Predictions of a model fitted to DFT for real and hypothetical materials

formula & space group & case & functional & IP [eV] \\
\hline
(01-12) ScGaCO surface & R-3m & - & ML-DFT-r2SCAN & 3.70 \\
(121) Ca4CoN4 surface & I4/m & - & ML-DFT-r2SCAN & 3.19 \\
(10-2) LiRaGaF6 surface & C2/c & - & ML-DFT-r2SCAN & 8.25 \\
ScAl(BO3)2 & R-3 & (10-14) surface & ML-DFT-r2SCAN & 7.33 \\
(113) ordered Mg2Sn0.5Si0.5 surface & P4/mmm & - & ML-DFT-r2SCAN & 3.63 \\
(001) BiCdO2F surface & Pnma & - & ML-r2SCAN+rVV10 & 5.73 \\
(010) ordered KMg0.5Zn0.5P surface & Ibam & - & ML-r2SCAN+rVV10 & 1.84 \\
(001) BiSbSeCl4 surface & I-4 & - & ML-r2SCAN+rVV10 & 6.93 \\